Estimates from a network trained on simulations for possibly hypothetical materials (not calculations).

F$_{8}$Na$_{3}$Nb in C2/c was studied in ML-r²SCAN, where its electron band mass equals 27.1 m_e.